Estimates for ideal, clean interfaces

## Pm-3m Ni3Si(100) on P42/mnm Bi2MgO6(100)
estimated r²SCAN+rVV10 results
remark: this method failed a lab check: work of separation
ideal work of separation: 4.03 J/m2

## Hf₂Si(101) on top of Ru₄Si₃(001)
estimated r²SCAN+rVV10 results
ideal work of separation: 4.02 J/m2

## GaF₃(011̄2) on top of RbErO₂(101̄4)
estimated r²SCAN+rVV10 results
ideal work of separation: 0.72 J/m2

## YCu₅(0001) on top of BaF₂(111)
estimated r²SCAN+rVV10 results
remark: this method failed a lab check: work of separation
ideal work of separation: 0.81 J/m2

## Ca(100) on top of Sr₃P₂O₈(0001)
estimated r²SCAN+rVV10 results
remark: this method failed a lab check: work of separation
ideal work of separation: 0.5 J/m2

## SnO₂(100) on top of AgBr(110)
estimated r²SCAN+rVV10 results
ideal work of separation: 0.77 J/m2

## Sn(100) on top of TiPtGe(110)
estimated r²SCAN+rVV10 results
remark: this method failed a lab check: work of separation
ideal work of separation: 2.03 J/m2

## NbSb₂(001) on top of Ti₃AlC(111)
estimated r²SCAN+rVV10 results
ideal work of separation: 3.65 J/m2

## CuAu(001) on top of ZnSe(100)
estimated r²SCAN+rVV10 results
remark: this method failed a lab check: work of separation
ideal work of separation: 1.53 J/m2

## Pmn21 WTe2(001) on Pa-3 PtAs2(110)
estimated r²SCAN+rVV10 results
remark: this method failed a lab check: work of separation
ideal work of separation: 0.49 J/m2

## Hf₃AlN(001) on top of K₃As(0001)
estimated r²SCAN+rVV10 results
remark: this method failed a lab check: work of separation
ideal work of separation: 1.24 J/m2

## LiGa(110) on top of Ti₄O₅(101)
estimated r²SCAN+rVV10 results
ideal work of separation: 2.42 J/m2

## TbHg(110) on top of Mo₃Te₄(101̄1)
estimated r²SCAN+rVV10 results
ideal work of separation: 1.71 J/m2

## Pnma PtGe(001) on F-43m ZnS(100)
estimated r²SCAN+rVV10 results
remark: this method failed a lab check: work of separation
ideal work of separation: 0.94 J/m2

## I4/mmm NbPd3(112) on Pnma CaTiO3(001)
estimated r²SCAN+rVV10 results
remark: this method failed a lab check: work of separation
ideal work of separation: 1.85 J/m2

## PaN(111) on top of Pt₃Si(110)
estimated r²SCAN+rVV10 results
ideal work of separation: 5.03 J/m2